Estimates, from a fitted model

# ML-estimated Debye temperature θ_D [K]; ML-estimated average atomic volume [Å³]
GdZrSi₄Re₂C | 401 15.5
Mg₀.₉₄Sc₀.₀₆ | 403 23
TmTi₃B₂ | 467 14.6
Al₀.₅₆Ni₁.₄₄ | 460 11.5
EuDyBi (P-62m) | 171 32
GdPt₃Lu | 220 19.1
Ti₂Al₀.₈₇Sn₀.₁₃C | 665 14.0
Sr2CuTe0.07W0.93O6 | 362 12.4